Machine-learning estimates for real and hypothetical materials (not calculations):

ML-r²SCAN+rVV10 run on amorphous boron bismuth tin oxide (Bi/(B+Bi+Sn) = 0.18, Sn/(B+Bi+Sn) = 0.12) (remark: a learned potential made the glass) finished: formation energy = -2.19 eV/atom
ML-r²SCAN+rVV10 run on amorphous In68W21Al11 oxide (remark: a learned potential made the glass) finished: formation energy = -2.07 eV/atom
ML-r²SCAN+rVV10 run on amorphous Hf36Nb32La26Ti6 oxide (remark: a learned potential made the glass) finished: formation energy = -3.46 eV/atom
ML-r2SCAN run on Nb-Zr-P glass (25 at.% Zr and 4 at.% P, balance Nb) (remark: a learned potential made the glass) finished: formation energy = 0.06 eV/atom
ML-r²SCAN+rVV10 run on amorphous SiLuON (23.1 at.% Si, 14.8 at.% Lu, 49.7 at.% O and 12.4 at.% N) (remark: a learned potential made the glass) finished: formation energy = -2.85 eV/atom
ML-r²SCAN+rVV10 run on amorphous W95Zr5 oxide (remark: a learned potential made the glass) finished: formation energy = -2.27 eV/atom
ML-r²SCAN+rVV10 run on amorphous zinc barium zirconium oxide (Zn0.81Ba0.11Zr0.08O1.08) (remark: a learned potential made the glass) finished: formation energy = -1.94 eV/atom
ML-r²SCAN+rVV10 run on amorphous B69C29Si2 at 2.369 g/cm³ (remark: a learned potential made the glass) finished: formation energy = 0.30 eV/atom
ML-r²SCAN+rVV10 run on amorphous silicon titanium boron oxide (Ti/(Si+Ti+B) = 0.44, B/(Si+Ti+B) = 0.04) (remark: a learned potential made the glass) finished: formation energy = -3.06 eV/atom
ML-r²SCAN+rVV10 run on amorphous As-Te-P (26 at.% Te and 14 at.% P, balance As) (remark: a learned potential made the glass) finished: formation energy = 0.15 eV/atom
ML-r²SCAN+rVV10 run on amorphous S-As-Se (31 at.% As and 17 at.% Se, balance S) (remark: a learned potential made the glass) finished: formation energy = -0.01 eV/atom
ML-r²SCAN+rVV10 run on amorphous Sb-S-Ga-Ge (27 at.% S, 16 at.% Ga and 7 at.% Ge, balance Sb) (remark: a learned potential made the glass) finished: formation energy = -0.16 eV/atom
ML-r2SCAN run on Fe-Co-Y glass (13 at.% Co and 10 at.% Y, balance Fe) (remark: a learned potential made the glass) finished: formation energy = 0.09 eV/atom
ML-r²SCAN+rVV10 run on amorphous Ga-Te-Y (39 at.% Te and 17 at.% Y, balance Ga) (remark: a learned potential made the glass) finished: formation energy = -0.48 eV/atom
ML-r²SCAN+rVV10 run on amorphous Nb57Ti32Zr11 oxide (remark: a learned potential made the glass) finished: formation energy = -3.06 eV/atom
ML-r²SCAN+rVV10 run on amorphous titanium lead oxide (Ti0.78Pb0.22O1.78) (remark: a learned potential made the glass) finished: formation energy = -3.00 eV/atom
ML-r²SCAN+rVV10 run on amorphous Te54Ti22Si16Hf8 oxide (remark: a learned potential made the glass) finished: formation energy = -2.06 eV/atom
ML-r²SCAN+rVV10 run on amorphous tantalum strontium silicon niobium oxide (Ta0.8Sr0.12Si0.05Nb0.03O2.295) (remark: a learned potential made the glass) finished: formation energy = -3.08 eV/atom
ML-r²SCAN+rVV10 run on amorphous Te-Sb-Ge-Se (8 at.% Sb, 6 at.% Ge and 6 at.% Se, balance Te) (remark: a learned potential made the glass) finished: formation energy = 0.08 eV/atom
ML-r²SCAN+rVV10 run on amorphous lanthanum hafnium aluminum zinc oxide (Hf/(La+Hf+Al+Zn) = 0.29, Al/(La+Hf+Al+Zn) = 0.28, Zn/(La+Hf+Al+Zn) = 0.12) (remark: a learned potential made the glass) finished: formation energy = -3.42 eV/atom
ML-r2SCAN run on amorphous Co55Al21B17Si7 (remark: a learned potential made the glass) finished: formation energy = -0.16 eV/atom
ML-r²SCAN+rVV10 run on amorphous Te-As-Si-Sb (33 at.% As, 16 at.% Si and 11 at.% Sb, balance Te) (remark: a learned potential made the glass) finished: formation energy = 0.06 eV/atom
ML-r²SCAN+rVV10 run on amorphous hafnium gallium tantalum lutetium oxide (Ga/(Hf+Ga+Ta+Lu) = 0.21, Ta/(Hf+Ga+Ta+Lu) = 0.19, Lu/(Hf+Ga+Ta+Lu) = 0.06) (remark: a learned potential made the glass) finished: formation energy = -3.29 eV/atom
ML-r²SCAN+rVV10 run on amorphous Ni59Zr35Si6 oxide (remark: a learned potential made the glass) finished: formation energy = -2.67 eV/atom